NaMoO2(NbO4) (P21/c) / ML-DFT (r2SCAN) / static dielectric constant κ: 18.7
Al$_{11}$Zr$_{5}$ (P4mm) / ML-DFT (r2SCAN) / formation energy from the elements: -0.50 eV/atom
Sb$_{4}$Pt$_{13}$Se$_{2}$S$_{2}$ (Cm), (112) slab / ML-RPBE / workfunction: 4.81 eV
Zn$_{3}$Ca$_{2}$Sr (P4/mmm), (113) slab / ML-DFT (r2SCAN) / workfunction: 2.91 eV